Ca2LaAl6Ir9 (No. 62)
functional: ML-r²SCAN
shear modulus: 79 GPa

Cu2Zn2Sn3I12 (No. 2)
functional: ML-r²SCAN+rVV10
energy of formation: -0.47 eV/atom